Provenance: each value below was estimated by a machine-learned model emulating the named method, and none was calculated or measured. Some random noise has been added.

Our ML-estimated HSE06 estimate of the pairing energy (isolated neutral defects minus neutral pair, positive if bound) for a single Mo atom replacing In and the C_O substitutional defect on neighbouring sites in In2O3 is 1.9 eV.
The ML-estimated r2SCAN dopant segregation energy (best interface site relative to the semiconductor interior, negative if the interface is preferred) for the BaGe6/Si(110) heterointerface hosting an extra Zr atom between lattice sites (remark: an idealized interface) is about -1.3 eV.
If ML-estimated r2SCAN+rVV10 is used for a layer of Au(111) on a substrate of NaF(001) (rock salt structure) with O at 0.20 monolayer coverage sandwiched between them (remark: this method failed a lab check: a work of adhesion's change between two substrates), the resulting impurity-modified work of separation is about 0.14 J/m².
At the ML-estimated HSE06 level, the binding energy (neutral pair relative to its separate neutral parts, positive if bound) for a single Ni interstitial in the first coordination shell of interstitial Hf in SiGe is about 1.08 eV.
Note on In0.5Ga0.5As, with In and Ga in alternate (001) planes (the real alloy is mostly random) with Ti at an interstitial site sitting right next to Fe at an interstitial site: pair stabilization energy (energy saved by combining two neutral defects into a neutral complex) with ML-estimated HSE06 is about 1.6 eV.
Entry for a defect pair in monoclinic ZrO2 with Te occupying one O site next to interstitial F: ML-estimated HSE06 neutral-pair binding energy (positive when the pair is more stable than its separate neutral parts) = 1.8 eV.
The ML-estimated HSE06 result for the binding energy (cost of moving the two defects far apart, all species neutral) of bixbyite Sc2O3 with a single Sc vacancy sitting right next to Si substituting for Sc is 4.38 eV.
